Calculated results with some random noise added

According to approximate HSE06, a complex of a Ga vacancy and Li replacing Zn in monoclinic InGaZnO4 (space group P2/m) (ordered alloy) (remark: Li_Zn–v_Ga(0) can rearrange into a lower defect; Li_Zn–v_Ga can rearrange into a lower defect; the host may rearrange around v_Ga(0); v_Ga can rearrange into a lower defect) has a binding energy E_b (Li(Zn)⁰ + V(Ga)⁰ -> (Li(Zn)–V(Ga))⁰, energy released on pairing) of 1.47 eV.
At the approximate HSE06 level, B on Si's site next to N on O's site in alpha-quartz SiO2 (space group P3221) shows a binding energy E_b (B(Si)⁰ + N(O)⁰ -> (B(Si)–N(O))⁰, energy released on pairing) of 1.76 eV.
At the approximate HSE06 level, a complex of N replacing Te and Cl replacing Te in cubic ZnTe (space group F-43m) (remark: the host may rearrange around Cl_Te–N_Te(-2); the host may rearrange around Cl_Te(-1)) shows a binding energy E_b (Cl(Te)⁻ + N(Te)⁻ -> (Cl(Te)–N(Te))²⁻, energy released on pairing) of 0.28 eV.
At the approximate HSE06 level, a complex of Mo replacing W and C replacing S in 2H-WS2 shows a binding energy E_b (C(S)²⁻ + Mo(W)⁰ -> (C(S)–Mo(W))²⁻, energy released on pairing) of -0.28 eV.